Learned estimates of DFT results for possibly hypothetical materials (not first-principles results):

[ML-DFT (r2SCAN)] a-B₂₀Mo₁₉N₁₆Zr₄₅ (remark: a learned potential made the glass; the modulus is about 15% above a fully relaxed glass's): elastic modulus = 162 GPa
[ML-r2SCAN+rVV10] a-Ti₀.₆₅La₀.₂Zr₀.₁₅O₁.₉ (remark: a learned potential made the glass): elastic modulus = 114 GPa
[ML-r2SCAN+rVV10] amorphous Si51Hf49 oxynitride with 28% N (remark: a learned potential made the glass): elastic modulus = 129 GPa
[ML-r2SCAN+rVV10] a-Ti₀.₅₉Si₀.₂₈Mg₀.₁₃O₁.₈₇ (remark: a learned potential made the glass): elastic modulus = 100 GPa
[ML-r2SCAN+rVV10] a-Si₀.₅₄Sc₀.₄₆O₁.₇₇ (remark: a learned potential made the glass): elastic modulus = 88 GPa
[ML-r2SCAN+rVV10] a-Zr₀.₅₁Bi₀.₃₅Ta₀.₁₄O₁.₈₉₅ (remark: a learned potential made the glass): elastic modulus = 90 GPa
[ML-r2SCAN+rVV10] amorphous Mo85B10Ca5 oxynitride with 35% N (remark: a learned potential made the glass): elastic modulus = 100 GPa
[ML-r2SCAN+rVV10] amorphous Si68Zr18Al14 oxynitride with 22% N (remark: a learned potential made the glass): elastic modulus = 109 GPa